formula & space group & case & theory & remark & result \\
\hline
Be4 O5 Sr1 & C2 & strontium-on-oxygen antisite & ML-r2SCAN with HSE06 band edges & further charges may be stable & (+1/0) CTL above the VBM 4.77 eV \\
B1 Ba1 O4 Y1 & Pnma & - & ML-hybrid DFT (HSE06) & - & high-frequency dielectric constant ε∞ 3.22 \\
Br6 Pu1 Rb2 & Fm-3m & - & ML-hybrid DFT (HSE06) & - & predicted band-gap energy 2.15 eV \\
amorphous Sn47Si32Hf16S5 oxide & - & - & ML-r2SCAN+rVV10 & a learned potential made the glass & formation energy per atom -2.41 eV/atom \\
monolayer MoSSe (S side down) on HfSiS & - & - & ML-r2SCAN+rVV10 & - & unrelaxed work of separation W_sep 0.30 J m-2 \\
Ba2 Ga1 Ho1 S5 & Cmc2_1 & - & ML-r2SCAN+rVV10 & without LO-TO splitting & highest Γ-point phonon frequency 383 cm-1 \\
Cs1 N7 & Pbcm & (100) slab, from the bulk band edges & ML-r2SCAN+rVV10 & - & ionization potential (IP) 6.43 eV \\
Ge1 N1 Ru3 & Pm-3m & - & ML-DFT (r2SCAN) & - & E_form 0.06 eV/atom \\
Ga1 K1 S2 & I-42d & sulfur self-interstitial & ML-DD-RSH-CAM & further charges may be stable & (+1/0) CTL above the VBM 1.02 eV \\
S3 Si1 Sn1 & P2_1/m & (001) slab & ML-DFT (r2SCAN) & - & surface energy σ 0.03 J m-2 \\
BaSrGa2 & Amm2 & - & ML-DFT (r2SCAN) & - & E_form -0.45 eV/atom \\
Pt2 Sc1 Zr1 & Amm2 & neutral vacant platinum site, Pt-rich limit & ML-DFT (PBEsol) & - & defect formation energy 2.74 eV \\